{"formula": "YS2", "sg": "C2/m, No. 12", "case": "at 300 K", "xc": "ML-r²SCAN", "lattice thermal conductivity in 100 nm grains [W/(m K)]": 5}